Neural-network predictions for materials that may not exist

According to ML-r2SCAN meta-GGA, cubic TeCu₄Sn (space group F4̄3m) has a plasma frequency ωp of 4.7 eV. At the ML-r2SCAN meta-GGA level, orthorhombic Zr₃FeSr₂ (space group Fmmm) shows a plasma frequency ωp of 2.2 eV. At the ML-r2SCAN meta-GGA level, tetragonal Rh₃Ru₄IrNi (space group P4mm) shows a plasma frequency ωp of 5.9 eV. At the ML-r2SCAN meta-GGA level, orthorhombic Mo₃Ta₈MgN₉O₂ (space group Pmmm) shows a plasma frequency ωp of 3.9 eV. At the ML-r2SCAN meta-GGA level, monoclinic WMnCs₂N₄ (space group C2/m) shows a plasma energy ħω_p (r2SCAN) of 1.1 eV. According to ML-r2SCAN meta-GGA, cubic InPtNiHf (space group F4̄3m) has a plasma frequency ωp of 4.8 eV. According to ML-r2SCAN meta-GGA, tetragonal PtSr₅ (space group P4/mmm) has a plasma frequency ωp of 2.7 eV. At the ML-r2SCAN meta-GGA level, tetragonal In₂PdZr (space group P4/mmm) shows a plasma frequency ωp of 4.7 eV. According to ML-r2SCAN meta-GGA, orthorhombic Al₅Pt₂Ba (space group Immm) has a plasma frequency ωp of 4.6 eV. According to ML-r2SCAN meta-GGA, tetragonal Sr₂Ge₃Sb₂Pd₉Au (space group P4̄m2) has a plasma frequency ωp of 4.1 eV. At the ML-r2SCAN meta-GGA level, rhombohedral Pt₇OsAlNb (space group R3m) shows a plasma frequency ωp of 3.3 eV. According to ML-r2SCAN meta-GGA, rhombohedral Al₃YGe₃ (space group R3̄) has a plasma frequency ωp of 1.3 eV. According to ML-r2SCAN meta-GGA, tetragonal ordered ScMg₀.₂Zn₀.₈ (space group P4/mmm) has a plasma frequency ωp of 3.5 eV. At the ML-r2SCAN meta-GGA level, tetragonal Ni₄HgSi₄ (space group P4₂/nmc) shows a plasma frequency ωp of 4.1 eV. According to ML-r2SCAN meta-GGA, Ta4W3Rh (space group P422) has a plasma frequency ωp of 4.5 eV. At the ML-r2SCAN meta-GGA level, Y3V2Ge4 (space group C2/m) shows a plasma frequency ωp of 1.6 eV.